Estimates for ideal, clean interfaces

With surrogate r2SCAN+rVV10, we obtain for Ru(0001) on Si-ended Mo5Si3(110) (W5Si3 structure) (remark: this method has passed no lab check, and failed one on pairs that react) a work of separation of 4.4 J/m².
Calculations on Nb(110) (Im-3m)/K2SO4(001) (Pnma) with surrogate r2SCAN+rVV10 (remark: this method failed a lab check: work of separation) yield a work of separation of 0.5 J/m².
With surrogate r2SCAN+rVV10, we obtain for Hf3Si2(110) (P4/mbm)/LaOF(100) (P4/nmm) (remark: this method failed a lab check: work of separation) a work of separation of 1.6 J/m².
With surrogate r2SCAN+rVV10, we obtain for TmIn3(100) (Pm-3m)/SnF4(001) (I4/mmm) (remark: this method failed a lab check: work of separation) a work of separation of 1.9 J/m².
With surrogate r2SCAN+rVV10, we obtain for PdGa(110) (P213)/Os(0001) (P63/mmc) a work of separation of 3.8 J/m².
Calculations on F-43m GaSb(111)B on R3m Sb2TeSe2(0001) with surrogate r2SCAN+rVV10 yield a work of separation of 0.2 J/m².
Calculations on Mo2B(211) (I4/mcm)/CdS(100) (F-43m) with surrogate r2SCAN+rVV10 (remark: this method failed a lab check: work of separation) yield a work of separation of 2.5 J/m².
Calculations on Nb2Se(001) (C2/m)/GaGeTe(0001) (R-3m) with surrogate r2SCAN+rVV10 (remark: this method failed a lab check: work of separation) yield a work of separation of 0.4 J/m².
Calculations on the interface between Ti(0001) and Y2Si2O7(111) with surrogate r2SCAN+rVV10 (remark: this method failed a lab check: a work of adhesion's change between two substrates) yield a work of separation of 2.3 J/m².
Calculations on HfMo2(100) (Fd-3m)/PtIn2(111) (Fm-3m) with surrogate r2SCAN+rVV10 yield a work of separation of 3.2 J/m².
Calculations on Sr(10-10) (P63/mmc)/Ba2ZrS4(001) (I4/mmm) with surrogate r2SCAN+rVV10 (remark: this method failed a lab check: work of separation) yield a work of separation of 0.8 J/m².
With surrogate r2SCAN+rVV10, we obtain for Ba3In2O6(001) (I4/mmm)/ZnTe(100) (F-43m) a work of separation of 0.9 J/m².
Calculations on Zn(0001) (P63/mmc)/AlO2H(100) (Pnma) with surrogate r2SCAN+rVV10 (remark: this method failed a lab check: work of separation) yield a work of separation of 0.3 J/m².
Calculations on Pt2Si(100) (I4/mmm)/NaF(100) (Fm-3m) with surrogate r2SCAN+rVV10 (remark: this method failed a lab check: work of separation) yield a work of separation of 0.4 J/m².
Calculations on WN(0001) (P-6m2)/ScSb(100) (Fm-3m) with surrogate r2SCAN+rVV10 yield a work of separation of 3 J/m².
Calculations on P63/mmc Nb2GaC(0001) on Pm-3m HoHg(110) with surrogate r2SCAN+rVV10 yield a work of separation of 3.3 J/m².
With surrogate r2SCAN+rVV10, we obtain for NbIr3(110) (Pm-3m)/Ir(100) (Fm-3m) a work of separation of 6 J/m².
Calculations on Sr3P2O8(0001) (R-3m)/SrIn2P2(0001) (P63/mmc) with surrogate r2SCAN+rVV10 yield a work of separation of 0.3 J/m².
With surrogate r2SCAN+rVV10, we obtain for RhTe(10-10) (P63/mmc)/Bi2O2Te(101) (I4/mmm) (remark: this method failed a lab check: work of separation) a work of separation of 0.3 J/m².
Calculations on NdCd(111) (Pm-3m)/HoTl(110) (Pm-3m) with surrogate r2SCAN+rVV10 yield a work of separation of 1.9 J/m².
With surrogate r2SCAN+rVV10, we obtain for TbTe(100) (Fm-3m)/ScAuSn(100) (F-43m) (remark: this method failed a lab check: work of separation) a work of separation of 1.4 J/m².
Calculations on Cr(110) (Im-3m)/Bi3Se4(0001) (R-3m) with surrogate r2SCAN+rVV10 yield a work of separation of 2.4 J/m².
With surrogate r2SCAN+rVV10, we obtain for ZrSi(010) (Cmcm)/TaN(10-10) (P-62m) a work of separation of 3.3 J/m².
With surrogate r2SCAN+rVV10, we obtain for Hf(10-11) (P63/mmc)/Ta6S(001) (C2/c) a work of separation of 4.5 J/m².
With surrogate r2SCAN+rVV10, we obtain for Fm-3m TiN(100) on Pm-3m SrTl(100) a work of separation of 1 J/m².
Calculations on LaS(100) (Fm-3m)/GdSb(100) (Fm-3m) with surrogate r2SCAN+rVV10 yield a work of separation of 1.3 J/m².
Calculations on TiW(111) (Fd-3m) [bcc (111)]/TaAs(101) (I41md) with surrogate r2SCAN+rVV10 yield a work of separation of 3.8 J/m².
With surrogate r2SCAN+rVV10, we obtain for YbHg(110) (Pm-3m)/TaRu(110) (P4/mmm) a work of separation of 2.9 J/m².
Calculations on CoPt(101) (P4/mmm)/RbNdS2(0001) (R-3m) with surrogate r2SCAN+rVV10 (remark: this method failed a lab check: work of separation) yield a work of separation of 0.4 J/m².
Calculations on P63/mmc Mg(10-10) on Cmcm YGe(001) with surrogate r2SCAN+rVV10 yield a work of separation of 1.5 J/m².
Calculations on Ga4GeO8(001) (C2/m)/Mg2NF(001) (I41/amd) with surrogate r2SCAN+rVV10 yield a work of separation of 1.7 J/m².
With surrogate r2SCAN+rVV10, we obtain for La(0001) (P63/mmc)/Zr3Al3C5(0001) (P63/mmc) a work of separation of 2.2 J/m².